Machine-learning estimates, not calculations

Formula; Method; Remark; Work of separation [J/m2]
niobium nitride (101̄1) (P6̄m2)/titanium diantimonide (110) (I4/mcm) interface; surrogate r2SCAN+rVV10; -; 2.55
P6/mmm SrAg5(0001) on Fm-3m CaF2(110); surrogate r2SCAN+rVV10; this method failed a lab check: work of separation; 0.72
indium phosphide (100) (F4̄3m)/barium magnesium fluoride (010) (Cmc2₁) interface; surrogate r2SCAN+rVV10; -; 0.48
scandium trialuminide (111) (Pm3̄m)/diplatinum silicide (112) (I4/mmm) interface; surrogate r2SCAN+rVV10; -; 3.06
gallium antimonide (111)A (F4̄3m)/zinc metatitanate (0001) (R3̄) interface; surrogate r2SCAN+rVV10; -; 0.83
Pt₂Ge(101̄0) (P6̄2m)/LaCuO₃(011̄2) (R3̄c) interface; surrogate r2SCAN+rVV10; -; 2.48
ScRh₃(111) (Pm3̄m)/Ho₂O₂Se(0001) (P3̄m1) interface; surrogate r2SCAN+rVV10; this method failed a lab check: work of separation; 1.83
beryllium sulfide (100) (F4̄3m)/Ba₂ZnAs₂(010) (Ibam) interface; surrogate r2SCAN+rVV10; -; 1.47